Estimated by a model fitted to DFT

According to estimated HSE06, the V(O)–Cd(Hf) pair in monoclinic hafnium oxide (remark: shallow levels aren't counted) has a trap level E_t − E_v (0/-2) of 4.2 eV.